At the ML-r²SCAN level, NaAg3O4 (space group P-1) shows a shear modulus of elasticity of 23.7 GPa.

At the ML model of a dielectric-dependent hybrid + spin-orbit coupling level, β-Al1.5In0.25Ga0.25O3/β-Al0.75Ga1.25O3 on β-Al0.5Ga1.5O3(010) (remark: this method failed a lab check) shows a valence band step from β-Al0.75Ga1.25O3 to β-Al1.5In0.25Ga0.25O3 of -0.22 eV.

According to ML-r²SCAN, MgTiZnIn (space group Pmmm, no. 47) has a shear modulus of elasticity of 55 GPa.

At the ML-r²SCAN+rVV10 level, I4/mmm Ca2ZnN2(001) on Fm-3m Co2FeAl(100), fit 2 (remark: this method failed a lab check) shows a work of separation per unit area of 2.18 J/m^2.

At the ML-r²SCAN on a learned potential's paths level, N vacancy diffusion in Y2ZrN3 (space group P-3m1, no. 164) (path: the easiest) shows a migration energy barrier of 3.20 eV.

At the ML-r²SCAN level, a Pt3InZr4(0001) slab (space group P-3m1, no. 164) shows a surface energy per unit area of 1.46 J/m^2.

At the ML-r²SCAN+rVV10 level, amorphous Sb39Al14Se47 (remark: a learned potential made the glass) shows an energy of formation of -0.35 eV atom⁻¹.

At the ML-r²SCAN level, a Mg2RuAg3(001) slab (space group P4/mmm, no. 123) shows a work function Φ of 3.90 eV.

At the ML-r²SCAN+rVV10 level, a hafnium(10-11) slab (space group P63/mmc, no. 194) shows a surface energy per unit area of 2.20 J/m^2.

At the ML-r²SCAN level, NbTeSe (space group P63mc) shows an intrinsic resistivity at 300 K of 164 μΩ-cm.

At the ML-r²SCAN+rVV10 with HSE06 band edges level, I-42d CuPN2 (110) on Pna21 CdP2 (110) shows a valence band step from CdP2 to CuPN2 of -0.31 eV.

According to ML-HSE, Yb14VCo7SeS29 (space group Fd-3m) has a predicted E_gap of 0.15 eV.